At the ML-r²SCAN+D4 level, yttrium(III) telluride [#165] shows a predicted Eg of 1.3 eV.
According to ML-HSE06 hybrid DFT, Dy2OS2 [#14] has a high-frequency dielectric constant of 5.5.
According to ML-r²SCAN with HSE06 band edges, S_N in Hf2N2Se [#194] (remark: further charges may be stable) has a (+/0) thermodynamic transition level above the valence band edge of 1.4 eV.
At the ML-r²SCAN+rVV10 with HSE06 band edges level, the YOF(0001)/hexagonal CuAlO2(11-20) heterojunction shows a valence band lineup (YOF measured from CuAlO2) of -2.5 eV.
According to ML-r2SCAN meta-GGA, the (011) surface of ScMo [Pmma] has a work function of 3.1 eV.
According to ML-r2SCAN meta-GGA, a dilute Mo impurity in face-centered cubic zirconium has an enthalpy of dissolution of the solute from its elemental form of 1.0 eV.
According to ML-r2SCAN meta-GGA, the (001) GaTe6Y3 surface [#141] has a VBM depth below vacuum of 5.4 eV.
According to ML-r²SCAN and r²SCAN+rVV10, Rb3VTe2Se2 [Fmm2] has a high-frequency dielectric constant of 4.8.